| formula | symmetry | case | theory | migration barrier [eV] |
|---|---|---|---|---|
| Ni3Ga | Pmmn, No. 59 | Ni vacancy hopping, path: the easiest | ML-r²SCAN on a learned potential's paths | 1.02 |
| Ag2ZnF4 | Pbam, No. 55 | F_i diffusion, ion charge: -1, path: the easiest | ML-HSE06 on a learned potential's paths | 0.10 |